These calculated values have been blurred a little, so none is exact.

Within the approximate r²SCAN approximation, the segregation energy normalized by the number of defects for the Co Σ11(113) GB with C segregated to interstitial site 1 in a 2× supercell takes the value -0.96 eV.
Approximate HSE predicts the pair binding energy for neutral pair from neutral constituents (positive if bound) for O on P's site next to a vacancy of P in zinc-blende InP (F-43m) (remark: the host may rearrange around O_P–v_P(0)) to be about 1.16 eV.
If approximate r²SCAN is used for diffusion of Rh-site Sn via Rh vacancies in fcc Rh, the resulting binding energy between a solute atom and a vacancy (positive if favourable) is 0.30 eV.
The approximate r²SCAN functional places the binding energy between a solute atom and a vacancy (positive if favourable) for Ti migration by the vacancy mechanism in Ni (Fm-3m, fcc, on Ni's site, paired with a vacancy of Ni) at about 0.10 eV.
